Estimated by a model fitted to DFT

Compound	Case	Method	Migration barrier [eV]
4H-CSi	interstitial Mg (Mg_i) diffusion, 2+ charge state	ML-r2SCAN meta-GGA	2.49